Formula	Space group	Method	E_f [eV/atom]
monoclinic RbC₄N₅	P2₁/c, #14	ML-DFT-HSE06	0.16